Calculated results with some random noise added

compound; space group; system; functional; remark; result
garnet Y3Al5O12; -; Ta interstitial migration, charge state +2, unpaired electrons: 1; approximate r2SCAN; By the program's test, r2SCAN's top is a crossing of two electronic states, and not a smooth saddle; 3D migration barrier 1.98 eV
polar orthorhombic HfO2; -; Co interstitial migration, charge state +3; approximate HSE06; "At the highest saddle the closed shell isn't the lowest electronic state; If the spin changes on the way, to 4 unpaired electrons, the barrier in r2SCAN could be as low as 2.86 eV; If the spin changes on the way, to 4 unpaired electrons, the barrier in HSE06 could be as low as 2.84 eV; If the spin changes on the way, to 2 unpaired electrons, the barrier in r2SCAN in the smaller cell could be as low as 3.11 eV"; migration barrier E_m in the [0 0 1] direction 4.11 eV
α-quartz SiO2; -; B interstitial migration, charge state +3; approximate r2SCAN; -; migration barrier E_m in the [0 0 1] direction 0.17 eV
diamond-cubic C; -; Ge interstitial migration, charge state 0, unpaired electrons: 2; approximate HSE06; "If the spin changes on the way, to 0 unpaired electrons, the barrier in r2SCAN could be as low as 7.22 eV, or lower if opposite spins part; If the spin changes on the way, to 0 unpaired electrons, the barrier in HSE06 could be as low as 7.20 eV, or lower if opposite spins part"; 3D migration barrier 8.26 eV
zinc-blende ZnS; -; V_S-mediated Cl_S diffusion, charge state +3; approximate HSE06; The guest and the vacancy have formal charges of one sign, so they may repel, and be kept together only by the definition; 3D migration barrier 1.82 eV
hexagonal BN; -; Ar interstitial migration, charge state 0; approximate r2SCAN; -; energy barrier for migration within the (0 0 1) plane 0.37 eV
bulk 2H-MoS2; -; H interstitial migration, charge state +1; approximate r2SCAN; -; energy barrier for migration within the (0 0 1) plane 0.74 eV
WSe2; P63/mmc; Zn migration by the interstitial mechanism, bulk 2H, charge +2; approximate r2SCAN; -; energy barrier for migration within the (0 0 1) plane 0.28 eV